# Output of a DFT surrogate for materials that may not exist (not calculations)

an ML model of a dielectric-dependent hybrid + SOC run on β-AlIn0.25Ga0.75O3/β-(Al0.75Ga0.25)2O3 interface, pseudomorphic on β-Ga2O3(010) (remark: this method failed a lab check) finished: ΔEv (first layer relative to the second layer) = 0.05 eV
ML-r2SCAN with HSE06 band edges run on HfRh3/O-terminated diamond(111) Schottky junction (remark: this method failed a lab check) finished: electron injection barrier = 3.80 eV
ML-DFT (r2SCAN) run on La2PdGa6 (P-3m1) finished: intraband plasma frequency = 4.02 eV
ML-hybrid DFT (HSE06) run on Al2BaGe2O8 feldspar, Sc replacing Ge (remark: further charges may be stable) finished: transition level ε(1+/0) measured from the VBM = 0.89 eV
ML-r2SCAN+U run on Na2FePoO6 (P1) finished: hole mass = 7.3 m0
ML-TASK run on Br3H4MnN (P63) finished: predicted electronic band gap = 4.60 eV
ML-DFT (r2SCAN) run on ZrNb2AlB8 (P6/mmm) finished: intraband plasma frequency = 5.26 eV
ML-DFT (r2SCAN) run on amorphous SiO2/HfO2 gate stack with 75% Ca–25% Ga oxide dipole layer (remark: a learned potential made the glass; this method failed a lab check; the HfO2 is largely crystalline) finished: gate threshold voltage shift = -0.661 V